Machine-learning estimates, not calculations

At the ML-estimated r2SCAN+rVV10 level, Ni3Sn4(001) deposited on CaTi2O4(010) shows a work of separation of 1.61 J/m^2.
At the ML-estimated r2SCAN+rVV10 level, YSi(111) deposited on Ag5SbS4(110) (remark: this method failed a lab check: work of separation) shows a work of separation of 1.53 J/m^2.
At the ML-estimated r2SCAN+rVV10 level, Ta2GaC(0001) deposited on CoB(110) shows a work of separation of 5.36 J/m^2.
According to ML-estimated r2SCAN+rVV10, LaCuOS(101) deposited on CaIn2P2(10-12) has a work of separation of 1.54 J/m^2.
At the ML-estimated r2SCAN+rVV10 level, Pt(100) deposited on BaAg5(0001) shows a work of separation of 3.24 J/m^2.
According to ML-estimated r2SCAN+rVV10, AlN(10-10) deposited on Bi2MgO6(100) has a work of separation of 2.8 J/m^2.
At the ML-estimated r2SCAN+rVV10 level, CuNbO3(110) deposited on BeO2H2(001) shows a work of separation of 1.44 J/m^2.
At the ML-estimated r2SCAN+rVV10 level, NiSb(10-11) deposited on hexagonal NbN(10-11) shows a work of separation of 3.23 J/m^2.